{"compound": "O15 Pd5 Ti2 Zr3", "space_group": "#8", "method": "ML-DFT-HSE06", "estimated smallest direct gap [eV]": 2.2}